Machine-learning estimates, not calculations

| formula | theory | interface separation energy [J m-2] |
|---|---|---|
| ZrNi3 (10-10) on YZn (110) | surrogate r²SCAN+rVV10 | 3.7 |
| P-3m1 CaI2(0001) on P-3m1 Sm2O2S(0001) | surrogate r²SCAN+rVV10 | 0.3 |